Estimated by a model fitted to DFT

* monoclinic HfO₂, Kᵢ–S_O: ML-predicted HSE06 (remark: shallow levels aren't counted) transition level above valence band (+3/+1) 1.85 eV
* 3C-SiC, B_C–As_C: estimated HSE06 binding energy (positive if they attract) (between neutral defects) 2.12 eV